Surrogate-model predictions

LaRh (010)/YSi (010) interface by ML-estimated r2SCAN+rVV10 → interfacial work of separation 2.01 J/m2
Cmcm YGe3(001) on Fdd2 Y3Ge5(011) by ML-estimated r2SCAN+rVV10 → interfacial work of separation 1.72 J/m2
Fd-3m LuRh2(110) on Fd-3m NdMg2(110) by ML-estimated r2SCAN+rVV10 → interfacial work of separation 3.28 J/m2
Pm-3m LaPb3(111) on Fm-3m HfO2(111) by ML-estimated r2SCAN+rVV10 (remark: this method failed a lab check: work of separation) → interfacial work of separation 0.8 J/m2
Ni (111)/GaN (11−20) interface by ML-estimated r2SCAN+rVV10 (remark: this method failed its lab check) → interfacial work of separation 2.43 J/m2
Pd (110)/Cu2SnTe3 (101) interface by ML-estimated r2SCAN+rVV10 → interfacial work of separation 2.61 J/m2
Nb4O5 (201)/MoSe2 (0001) interface by ML-estimated r2SCAN+rVV10 (remark: this method failed a lab check: work of separation) → interfacial work of separation 0.83 J/m2
Cmcm YSi(111) on Pnma SrRuO3(010) by ML-estimated r2SCAN+rVV10 → interfacial work of separation 4.43 J/m2
Pt3Sn(111) on Na2O(111) (antifluorite structure) by ML-estimated r2SCAN+rVV10 (remark: this method failed a lab check: a work of adhesion's change between two substrates) → interfacial work of separation 0.79 J/m2
CrB4 (001)/ZrW2 (111) interface by ML-estimated r2SCAN+rVV10 → interfacial work of separation 5.67 J/m2
CoPt (100)/Pb2ZrTiO6 (100) [perovskite (110)] interface by ML-estimated r2SCAN+rVV10 (remark: this method failed a lab check: work of separation) → interfacial work of separation 1.62 J/m2
TiN (100)/NiSb (10-10) interface by ML-estimated r2SCAN+rVV10 → interfacial work of separation 0.9 J/m2